Crystal  Functional  Remark  Electron barrier from the first layer into the second [eV]
Al0.9375Ga0.0625As0.125Sb0.875/Hg0.625Cd0.375S0.75Se0.25 on GaAs(001)  ML-HSE06 + SOC  this method failed a lab check  -1.07
CdTe/Hg0.0625Cd0.9375Te heterojunction on a (110) CdTe substrate  ML-HSE06 + SOC  this method failed a lab check  -0.09
Al0.5625Ga0.4375As/CdS heterojunction on a (001) AlAs0.875Sb0.125 substrate  ML-HSE06 + SOC  this method failed a lab check  -1.01
Al0.875Ga0.125Sb/In0.4375Al0.5625As on InAs(001)  ML-HSE06 + SOC  this method failed a lab check  -0.69